# Neural-network predictions for possibly hypothetical materials

According to ML-r2SCAN, Y6ScTlO12 [P-1] (temperature: 300) has a mean lattice thermal conductivity with one isotope of each element at 300 K by the Boltzmann equation in r2SCAN of 6.4 W/(m K).

At the ML-r2SCAN+U and HSE06 level, Sr12Fe5Ge8Sb5O40 [P1] shows a static dielectric constant of 20.4.

According to ML-r2SCAN, amorphous Si70Ir18Zn7La5 oxide (remark: a learned potential made the glass) has a static dielectric constant of 5.94.

At the ML-r2SCAN level, LuLa on amorphous HfSiO4 (remark: a learned potential made the glass) shows a unrelaxed work of separation of 3.04 J/m².

According to ML-r2SCAN, the Zn2Pd2Ba(110) surface [Fddd, orthorhombic] has a work function of 3.20 eV.

According to ML-r2SCAN, the WFeO2(001) surface [C2/m, monoclinic] has an adsorption energy of N by r2SCAN of -0.11 eV.

At the ML-r2SCAN+rVV10 level, I-42m Ag2BaGeS4(001) on P42/nmc ZrO2(101) (remark: this method failed a lab check) shows a work of separation of 0.61 J/m².

At the ML-r2SCAN+rVV10 level, amorphous silicon-tellurium-selenium (3 at.% Si, 72 at.% Te and 25 at.% Se) (remark: a learned potential made the glass) shows a Young's modulus of 17.6 GPa.

At the ML-r2SCAN+rVV10 level, a film of CuRhO2(01-12) on GaTe(20-1) (remark: this method failed a lab check) shows a work of separation of 0.61 J/m².

According to ML-r2SCAN, CrSc8Hf4Ca2O20 [R-3m, rhombohedral] has an estimated band gap of 0.00 eV.

According to ML-optB86b-vdW, CrInCaS4 [Imma, orthorhombic] has a formation energy of -1.03 eV per atom.

According to ML-r2SCAN, the a-ZrO2–largely disordered Ni3Zr interface, interfacial oxygen 4.5 nm⁻² (remark: a learned potential made the glass) has a unrelaxed work of separation of 3.85 J/m².

At the ML-r2SCAN level, HgIn2Zn3CaS8 [P-42_1m, tetragonal] shows a hole mass of 1.41 m_e.

According to ML-r2SCAN, a neutral V(N) center in MnSrN2 [Cmce, orthorhombic] (in the nitrogen-rich limit) has a formation energy of 1.50 eV.

According to ML-r2SCAN+rVV10, HfGeO4 [I4_1/amd, tetragonal] has an electron effective mass of 0.46 electron masses.

According to ML-r2SCAN, amorphous SiO2/HfO2 with an oxide layer of 75% Dy and 25% Rb (remark: a learned potential made the glass; this method failed a lab check; the HfO2 is largely crystalline) has a threshold shift of -0.798 V.